| Formula | Space group | Theory | Elastic constant (C12) [GPa] |
|---|---|---|---|
| Ag4CdSi2Te7 | Cc | ML-r²SCAN | 34 |